Formula, Symmetry, Case, Method, Remark, Result
PtTe2/single-layer SnS, -, -, ML-r²SCAN+rVV10, -, W_ad (unrelaxed) 0.36 J/m2
Au1 Pd1 Pt6 Zr2, #12, -, ML-r²SCAN, -, plasma frequency ω_p 3.63 eV
Al5 Sb3 Te3, #8, -, ML-r²SCAN, -, ε_∞ 8.6
Cu18 Ge8 Mo3 S33 Te1, #156, -, ML-r²SCAN, -, rigidity modulus 30.3 GPa
bct In, -, dilute solid solution of titanium, ML-r²SCAN, -, heat of solution with respect to the pure elemental solute 0.28 eV
Cmcm Pd3Te2(010) on Imma Zn2SnO4(001) [spinel (100)], -, -, ML-r²SCAN+rVV10 with HSE06 band edges, this method failed a lab check, Schottky barrier to the conduction band 0.55 eV
Cu(111) on PbO(001) (litharge structure), -, -, ML-r²SCAN+rVV10, this method failed a lab check, work of separation W_sep 0.74 J/m2
Ba1 Lu2 O7 Pr2, #4, "neutral missing barium atom (v_Ba), μ_Ba at the Ba-rich limit", ML-r²SCAN, -, defect formation energy 8.49 eV
amorphous SiO2/HfO2 stack with an oxide layer whose cations are 75% vanadium and 25% phosphorus, -, -, ML-r²SCAN, a learned potential made the glass; this method failed a lab check; the HfO2 is largely crystalline, gate threshold voltage shift -0.303 V
B1 Cu2 Ga1 S4, #82, "beryllium-for-boron substitution (Be_B), growth conditions giving the lowest defect formation energy", ML-r²SCAN with HSE06 band edges, further charges may be stable, energy of defect formation with the Fermi level at the gap centre -0.55 eV
NbVCuC, P-3m1, (10-12) surface, ML-r²SCAN, -, E_vac − E_F 3.83 eV
P63mc ZnO(0001)B on Pnma SrCO3(001), -, -, ML-r²SCAN+rVV10 with HSE06 band edges, -, band offset VBM(ZnO) − VBM(SrCO3) 1.26 eV
CoCrO3, P-1, at 300 K, ML-r²SCAN+U, -, κ_L (isotopically pure) 36 W/(m K)
Sc3 Se5, #12, -, ML-HSE06, -, ε_∞ 7.88
Au4 Mg2 Sr1 Zr1, #166, -, ML-r²SCAN, -, plasma frequency ω_p 4.16 eV
Mg1 Mn1 N2, #166, -, ML-r²SCAN and HSE06, -, static k value 24.8